Predictions of a model fitted to DFT:

With ML-r²SCAN+rVV10, we obtain for a-Si<sub>0.95</sub>As<sub>0.05</sub> (remark: a learned potential made the glass) a density of 3.72 g/cm³.
Calculations on a-S<sub>0.72</sub>Ge<sub>0.16</sub>Ga<sub>0.12</sub> with ML-r²SCAN+rVV10 (remark: a learned potential made the glass) yield a density of 2.69 g/cm³.
Calculations on a-Ga<sub>0.88</sub>Sn<sub>0.12</sub>O<sub>x</sub> with ML-r²SCAN+rVV10 (remark: a learned potential made the glass) yield a density of 5.50 g/cm³.
With ML-r²SCAN+rVV10, we obtain for a-As<sub>0.46</sub>Se<sub>0.3</sub>Sn<sub>0.24</sub> (remark: a learned potential made the glass) a density of 5.24 g/cm³.
With ML-r²SCAN, we obtain for amorphous Fe<sub>0.81</sub>P<sub>0.15</sub>Si<sub>0.04</sub> alloy (remark: a learned potential made the glass) a density of 7.14 g/cm³.
With ML-r²SCAN+rVV10, we obtain for amorphous Sn65In21Ge14 oxide (remark: a learned potential made the glass) a density of 6.38 g/cm³.
Calculations on a-In<sub>0.47</sub>Mg<sub>0.33</sub>P<sub>0.12</sub>Sr<sub>0.08</sub>O<sub>1.42</sub> with ML-r²SCAN+rVV10 (remark: a learned potential made the glass) yield a density of 5.13 g/cm³.
With ML-r²SCAN, we obtain for amorphous W<sub>0.61</sub>B<sub>0.21</sub>Ni<sub>0.18</sub> alloy (remark: a learned potential made the glass) a density of 15.95 g/cm³.
Calculations on a-Ta<sub>0.58</sub>Lu<sub>0.42</sub>O<sub>2.08</sub> with ML-r²SCAN+rVV10 (remark: a learned potential made the glass) yield a density of 8.48 g/cm³.
Calculations on amorphous aluminum boron oxynitride (Al<sub>0.77</sub>B<sub>0.23</sub>O<sub>1.036</sub>N<sub>0.309</sub>) with ML-r²SCAN+rVV10 (remark: a learned potential made the glass) yield a density of 2.90 g/cm³.
With ML-r²SCAN+rVV10, we obtain for a-Si<sub>0.65</sub>K<sub>0.23</sub>Hf<sub>0.12</sub>O<sub>1.66</sub> (remark: a learned potential made the glass) a density of 2.97 g/cm³.
With ML-r²SCAN+rVV10, we obtain for amorphous W46In28Ta26 oxide (remark: a learned potential made the glass) a density of 6.37 g/cm³.